According to ML-r²SCAN, YAu4Sb (F-43m, No. 216) has a reflectance (450 nm) of 60.3 %.
According to ML-r²SCAN, Ba8Hf3ZrSi3GeN16 (P4mm, No. 99) has a vibrational free energy (600 K) of -74 meV/atom.